# Values estimated by a neural network for possibly hypothetical materials (not calculations)

formula; symmetry; functional; low-frequency dielectric constant
triclinic C3BiH9; P-1; ML-DFT-r2SCAN; 5.16